Properties predicted by machine learning for materials that may not exist (not calculations)

| crystal | space group | case | theory | result |
|---|---|---|---|---|
| Na2Hf(PO4)2 | No. 147 | at 300 kelvin | ML-DFT-r2SCAN | κ_lat without phonon-isotope scattering 1.29 W/m·K |
| rubidium dimolybdate (Rb2Mo2O7) | No. 2 | at 300 kelvin | ML-DFT-r2SCAN | κ_lat without phonon-isotope scattering 0.72 W/m·K |
| Cs2GeS3 | No. 9 | at 300 kelvin | ML-DFT-r2SCAN | κ_lat without phonon-isotope scattering 0.39 W/m·K |
| Rb2Ag2Hg2TaCoTe8 | No. 4 | temperature: 300 | ML-r2SCAN+rVV10 | isotropic average of the lattice thermal conductivity tensor at 300 K without isotopic disorder (phonon Boltzmann equation, r2SCAN meta-GGA) 0.264 W/m·K |
| Gd4Cr4Te3IrO24 | No. 2 | at 300 kelvin | ML-r2SCAN+U | κ_lat without phonon-isotope scattering 6.3 W/m·K |
| Ag2MgSiTe3Se | No. 8 | - | ML-r2SCAN+rVV10 | isotropic average of the lattice thermal conductivity tensor at 300 K without isotopic disorder (phonon Boltzmann equation, r2SCAN meta-GGA) 0.76 W/m·K |
| ordered Mg0.5Cd0.5O | No. 12 | at 300 kelvin | ML-DFT-r2SCAN | κ_lat without phonon-isotope scattering 9.0 W/m·K |
| Lu3ScS6 | No. 146 | temperature: 300 | ML-DFT-r2SCAN | isotropic average of the lattice thermal conductivity tensor at 300 K without isotopic disorder (phonon Boltzmann equation, r2SCAN meta-GGA) 4.9 W/m·K |
| Ca6IrCO6 | No. 63 | - | ML-DFT-r2SCAN | isotropic average of the lattice thermal conductivity tensor at 300 K without isotopic disorder (phonon Boltzmann equation, r2SCAN meta-GGA) 5.5 W/m·K |
| TiPtF6 | No. 14 | at 300 kelvin | ML-DFT-r2SCAN | κ_lat without phonon-isotope scattering 3.3 W/m·K |
| InGeS3 | No. 148 | temperature: 300 | ML-r2SCAN+rVV10 | isotropic average of the lattice thermal conductivity tensor at 300 K without isotopic disorder (phonon Boltzmann equation, r2SCAN meta-GGA) 5.6 W/m·K |
| tristrontium aluminate (Sr3Al2O6) | No. 139 | at 300 kelvin | ML-DFT-r2SCAN | κ_lat without phonon-isotope scattering 8.7 W/m·K |
| NaIrSeS | P3m1 | at 300 K | ML-r2SCAN+rVV10 | κ_lat without phonon-isotope scattering 7.8 W/m·K |
| Y2Mg3P4 | No. 176 | at 300 kelvin | ML-DFT-r2SCAN | κ_lat without phonon-isotope scattering 3.6 W/m·K |
| GeNb2O7 | No. 5 | at 300 kelvin | ML-DFT-r2SCAN | κ_lat without phonon-isotope scattering 5.5 W/m·K |
| K4BeAs2 | No. 166 | at 300 kelvin | ML-r2SCAN+rVV10 | κ_lat without phonon-isotope scattering 1.47 W/m·K |
| Ba2ScSbO6 | No. 146 | at 300 kelvin | ML-DFT-r2SCAN | κ_lat without phonon-isotope scattering 4.4 W/m·K |
| Ba2BiScO6 | P-1 | - | ML-r2SCAN+rVV10 | isotropic average of the lattice thermal conductivity tensor at 300 K without isotopic disorder (phonon Boltzmann equation, r2SCAN meta-GGA) 2.17 W/m·K |
| LuMg2HgPtBr7F6 | No. 2 | - | ML-DFT-r2SCAN | isotropic average of the lattice thermal conductivity tensor at 300 K without isotopic disorder (phonon Boltzmann equation, r2SCAN meta-GGA) 0.94 W/m·K |
| YAlSiO5 | No. 14 | - | ML-DFT-r2SCAN | isotropic average of the lattice thermal conductivity tensor at 300 K without isotopic disorder (phonon Boltzmann equation, r2SCAN meta-GGA) 7.7 W/m·K |
| Rb2PdC2 | No. 164 | at 300 kelvin | ML-DFT-r2SCAN | κ_lat without phonon-isotope scattering 5.6 W/m·K |
| ilmenite-type ZnMnO3 | - | at 300 kelvin | ML-r2SCAN+U | κ_lat without phonon-isotope scattering 10.3 W/m·K |
| AgF4 | Fdd2 | at 300 K | ML-DFT-r2SCAN | κ_lat without phonon-isotope scattering 1.88 W/m·K |
| Ca3PtAs2 | No. 62 | - | ML-r2SCAN+rVV10 | isotropic average of the lattice thermal conductivity tensor at 300 K without isotopic disorder (phonon Boltzmann equation, r2SCAN meta-GGA) 1.54 W/m·K |